Estimates, from a fitted model

Each compound, then its ML-estimated bulk modulus [GPa]
Sn0.8Sb0.2Au | 79
Zn6Nd3Ce2P9 | 76
Mg2Ce3 | 28
AlSiRh6C4 | 230
CaNi0.6Co1.4P2 | 90
ZrTa2 | 140
Rh3B | 260
Au0.6Pd0.4Te2 | 50
VTbS4 | 61
HgTe0.4Se0.6 | 50
CsCl0.1F0.9 | 23
Ca3Si9P36C [R3m] | 50
AsBrCa2O4 | 63
Mg4N3 | 120
V2CuO4 | 180
V2.25Cr0.75Ge | 160
HoP12Ru4 [Im-3] | 180
ZrAl4SiRh4C8 | 200
MgEu2Na3H9 | 32
Cu2.97O0.03N0.98Te0.05 | 110
Co2CaSb2 | 63
IrMg3Na2F12 | 62
FeTaGdO5 | 150
Pt0.9118Fe0.0582S2 | 51
Ga1.2Fe0.8HgO4 | 150
Y2HfSe5 | 75
Bi2InLa | 53
beryllium ferrite | 190
MgCo3Sb2O9 | 170
Na2Ca(OsO3)2 | 110
Bi2Mg2Ba2O | 43
AlTaTiC | 190